* V3Zr2Si2 (C2/m): ML-r2SCAN volume 16 Å³/atom
* LiCoSb (I-4m2): ML-r2SCAN+rVV10 volume 16 Å³/atom
* Co4Cu2Li3 (P-3m1): ML-r2SCAN+rVV10 volume 11 Å³/atom
* La2RuGa (P4/mmm): ML-r2SCAN volume 25 Å³/atom
* AuMg2Y (Cmcm): ML-r2SCAN+rVV10 volume 23 Å³/atom
* LuTlAs2S7 (P21/c): ML-r2SCAN volume 26 Å³/atom
* Ga2CaSe4 (C2/m): ML-r2SCAN+rVV10 volume 26 Å³/atom
* Ti3BaSr2O9 (P-1): ML-r2SCAN volume 13 Å³/atom
* Co2Nb9U3O34 (P1): ML-r2SCAN+U volume 14 Å³/atom
* Fe3Mn2TbSrO11 (Pc): ML-r2SCAN+U volume 11 Å³/atom
* RhMg2GeO6 (R3): ML-r2SCAN volume 9.8 Å³/atom
* Sc2Ge2O7 (C2/m): ML-r2SCAN+rVV10 volume 12 Å³/atom